1. interface of KTaxSb1−xO3 (x = 0.5) with CaHfO3, strained to Sr0.5Pb0.5SnO3 (001): an ML model of a dielectric-dependent hybrid with spin–orbit coupling (remark: this method failed a lab check) conduction band lineup (CaHfO3 measured from KTa0.5Sb0.5O3) 1.95 eV
2. interface of SrTiO3 with PbTixGe1−xO3 (x = 0.5), strained to KSbO3 (001): an ML model of a dielectric-dependent hybrid with spin–orbit coupling (remark: this method failed a lab check) conduction band lineup (PbTi0.5Ge0.5O3 measured from SrTiO3) 0.51 eV
3. interface of β-AlGaO3 with β-AlxIn1−xGaO3 (x = 0.75), strained to β-Al0.75Ga1.25O3 (−201): an ML model of a dielectric-dependent hybrid with spin–orbit coupling (remark: this method failed a lab check) conduction band lineup (β-Al0.75In0.25GaO3 measured from β-AlGaO3) -0.37 eV
4. interface of K0.5Na0.5Nb0.75Sb0.25O3 with BaTiO3, strained to PrScO3 (001): an ML model of a dielectric-dependent hybrid with spin–orbit coupling (remark: this method failed a lab check) conduction band lineup (BaTiO3 measured from K0.5Na0.5Nb0.75Sb0.25O3) 0.28 eV
5. CaTiO3/SrSnO3 on NdGaO3(001): an ML model of a dielectric-dependent hybrid with spin–orbit coupling (remark: this method failed a lab check) conduction band lineup (SrSnO3 measured from CaTiO3) 0.12 eV
6. interface of LaxBi1−xInO3 (x = 0.5) with SrSnO3, strained to SrHf0.25Ti0.75O3 (001): an ML model of a dielectric-dependent hybrid with spin–orbit coupling (remark: this method failed a lab check) conduction band lineup (SrSnO3 measured from La0.5Bi0.5InO3) -0.95 eV
7. interface of β-AlInxGa1−xO3 (x = 0.25) with β-Ga2O3, strained to β-Al1.25Ga0.75O3 (001): an ML model of a dielectric-dependent hybrid with spin–orbit coupling (remark: this method failed a lab check) conduction band lineup (β-Ga2O3 measured from β-AlIn0.25Ga0.75O3) -0.52 eV
8. interface of β-(AlxGa1−x)2O3 (x = 0.25) with β-(AlxGa1−x)2O3 (x = 0.625), strained to β-Al1.5Ga0.5O3 (010): an ML model of a dielectric-dependent hybrid with spin–orbit coupling (remark: this method failed a lab check) conduction band lineup (β-Al1.25Ga0.75O3 measured from β-Al0.5Ga1.5O3) 0.88 eV
9. interface of β-Al0.25In0.5Ga1.25O3 with β-AlInxGa1−xO3 (x = 0.5), strained to β-Al0.5Ga1.5O3 (−201): an ML model of a dielectric-dependent hybrid with spin–orbit coupling (remark: this method failed a lab check) conduction band lineup (β-AlIn0.5Ga0.5O3 measured from β-Al0.25In0.5Ga1.25O3) 0.32 eV
10. interface of LaLuO3 with Ba0.5Sr0.5Hf0.25Ti0.75O3, strained to Ba0.5Sr0.5HfO3 (001): an ML model of a dielectric-dependent hybrid with spin–orbit coupling (remark: this method failed a lab check) conduction band lineup (Ba0.5Sr0.5Hf0.25Ti0.75O3 measured from LaLuO3) -3.37 eV
11. BaHf0.75Ti0.25O3/YScO3 on LSAT(001): an ML model of a dielectric-dependent hybrid with spin–orbit coupling (remark: this method failed a lab check) conduction band lineup (YScO3 measured from BaHf0.75Ti0.25O3) 2.51 eV
12. interface of β-(InxGa1−x)2O3 (x = 0.125) with β-(AlxGa1−x)2O3 (x = 0.625), strained to β-Ga2O3 (001): an ML model of a dielectric-dependent hybrid with spin–orbit coupling (remark: this method failed a lab check) conduction band lineup (β-Al1.25Ga0.75O3 measured from β-In0.25Ga1.75O3) 1.25 eV
13. interface of SrSnO3 with Ba0.5Ca0.5Zr0.25Hf0.75O3, strained to PrScO3 (001): an ML model of a dielectric-dependent hybrid with spin–orbit coupling (remark: this method failed a lab check) conduction band lineup (Ba0.5Ca0.5Zr0.25Hf0.75O3 measured from SrSnO3) 1.73 eV
14. interface of β-Al0.5In0.25Ga1.25O3 with β-AlxIn1−xGaO3 (x = 0.75), strained to β-Ga2O3 (010): an ML model of a dielectric-dependent hybrid with spin–orbit coupling (remark: this method failed a lab check) conduction band lineup (β-Al0.75In0.25GaO3 measured from β-Al0.5In0.25Ga1.25O3) 0.29 eV
15. interface of β-Al0.75In0.5Ga0.75O3 with β-(AlxGa1−x)2O3 (x = 0.625), strained to β-In0.25Ga1.75O3 (010): an ML model of a dielectric-dependent hybrid with spin–orbit coupling (remark: this method failed a lab check) conduction band lineup (β-Al1.25Ga0.75O3 measured from β-Al0.75In0.5Ga0.75O3) 1.18 eV
16. interface of SrZrxSn1−xO3 (x = 0.5) with YScxIn1−xO3 (x = 0.5), strained to SrTiO3 (001): an ML model of a dielectric-dependent hybrid with spin–orbit coupling (remark: this method failed a lab check) conduction band lineup (YSc0.5In0.5O3 measured from SrZr0.5Sn0.5O3) 0.29 eV
17. interface of SrSnxGe1−xO3 (x = 0.75) with NaTaxSb1−xO3 (x = 0.5), strained to SrZr0.25Ti0.75O3 (001): an ML model of a dielectric-dependent hybrid with spin–orbit coupling (remark: this method failed a lab check) conduction band lineup (NaTa0.5Sb0.5O3 measured from SrSn0.75Ge0.25O3) 0.92 eV
18. interface of LaAlxSc1−xO3 (x = 0.5) with Ba0.5Ca0.5Sn0.75Ge0.25O3, strained to SrSnO3 (001): an ML model of a dielectric-dependent hybrid with spin–orbit coupling (remark: this method failed a lab check) conduction band lineup (Ba0.5Ca0.5Sn0.75Ge0.25O3 measured from LaAl0.5Sc0.5O3) -3.26 eV
19. interface of β-Al1.25In0.25Ga0.5O3 with β-(AlxGa1−x)2O3 (x = 0.75), strained to β-Ga2O3 (010): an ML model of a dielectric-dependent hybrid with spin–orbit coupling (remark: this method failed a lab check) conduction band lineup (β-Al1.5Ga0.5O3 measured from β-Al1.25In0.25Ga0.5O3) 0.72 eV
20. interface of BaSnxTi1−xO3 (x = 0.25) with Sr0.5Ca0.5Zr0.5Hf0.5O3, strained to SrTiO3 (001): an ML model of a dielectric-dependent hybrid with spin–orbit coupling (remark: this method failed a lab check) conduction band lineup (Sr0.5Ca0.5Zr0.5Hf0.5O3 measured from BaSn0.25Ti0.75O3) 2.26 eV
21. Sr0.5Pb0.5HfO3/AgTaO3 on KTa0.5Sb0.5O3(001): an ML model of a dielectric-dependent hybrid with spin–orbit coupling (remark: this method failed a lab check) conduction band lineup (AgTaO3 measured from Sr0.5Pb0.5HfO3) -1.04 eV
22. interface of KNbO3 with Sr0.5Ca0.5Sn0.5Ti0.5O3, strained to SrTiO3 (001): an ML model of a dielectric-dependent hybrid with spin–orbit coupling (remark: this method failed a lab check) conduction band lineup (Sr0.5Ca0.5Sn0.5Ti0.5O3 measured from KNbO3) 2.04 eV
23. interface of NaSbO3 with LaScO3, strained to PrScO3 (001): an ML model of a dielectric-dependent hybrid with spin–orbit coupling (remark: this method failed a lab check) conduction band lineup (LaScO3 measured from NaSbO3) 3.87 eV
24. interface of β-(AlxGa1−x)2O3 (x = 0.25) with β-Al0.5In0.25Ga1.25O3, strained to β-Al1.5Ga0.5O3 (010): an ML model of a dielectric-dependent hybrid with spin–orbit coupling (remark: this method failed a lab check) conduction band lineup (β-Al0.5In0.25Ga1.25O3 measured from β-Al0.5Ga1.5O3) -0.34 eV
25. interface of β-(AlxGa1−x)2O3 (x = 0.375) with β-(AlxGa1−x)2O3 (x = 0.625), strained to β-Al1.25Ga0.75O3 (010): an ML model of a dielectric-dependent hybrid with spin–orbit coupling (remark: this method failed a lab check) conduction band lineup (β-Al1.25Ga0.75O3 measured from β-Al0.75Ga1.25O3) 0.55 eV
26. interface of SrZrxHf1−xO3 (x = 0.25) with PbHfxTi1−xO3 (x = 0.25), strained to LaYO3 (001): an ML model of a dielectric-dependent hybrid with spin–orbit coupling (remark: this method failed a lab check) conduction band lineup (PbHf0.25Ti0.75O3 measured from SrZr0.25Hf0.75O3) -2.39 eV
27. Na0.5Ag0.5SbO3/Ba0.5Pb0.5Zr0.5Ge0.5O3 on La0.5Y0.5Al0.25Lu0.75O3(001): an ML model of a dielectric-dependent hybrid with spin–orbit coupling (remark: this method failed a lab check) conduction band lineup (Ba0.5Pb0.5Zr0.5Ge0.5O3 measured from Na0.5Ag0.5SbO3) 2.95 eV
28. Ba0.5Pb0.5TiO3/NaNbO3 on SrTiO3(001): an ML model of a dielectric-dependent hybrid with spin–orbit coupling (remark: this method failed a lab check) conduction band lineup (NaNbO3 measured from Ba0.5Pb0.5TiO3) -0.15 eV
29. interface of NaTaO3 with BaxPb1−xTiO3 (x = 0.5), strained to LSAT (001): an ML model of a dielectric-dependent hybrid with spin–orbit coupling (remark: this method failed a lab check) conduction band lineup (Ba0.5Pb0.5TiO3 measured from NaTaO3) -0.61 eV
30. interface of SrTiO3 with CaSnO3, strained to BaTiO3 (001): an ML model of a dielectric-dependent hybrid with spin–orbit coupling (remark: this method failed a lab check) conduction band lineup (CaSnO3 measured from SrTiO3) 0.33 eV
31. KNbO3/LaAl0.5In0.5O3 on Ba0.5Sr0.5Zr0.75Ti0.25O3(001): an ML model of a dielectric-dependent hybrid with spin–orbit coupling (remark: this method failed a lab check) conduction band lineup (LaAl0.5In0.5O3 measured from KNbO3) 2.98 eV
32. interface of CaTiO3 with LaAlO3, strained to SrTiO3 (001): an ML model of a dielectric-dependent hybrid with spin–orbit coupling (remark: this method failed a lab check) conduction band lineup (LaAlO3 measured from CaTiO3) 1.51 eV